Machine-learning estimates, not calculations

Formula & Theory & Remark & Work of separation [J/m²] \\
\hline
hexagonal AlB$_{2}$(0001)/monoclinic ScNbO$_{4}$(110) interface & estimated r2SCAN+rVV10 & this method failed a lab check: work of separation & 1.13 \\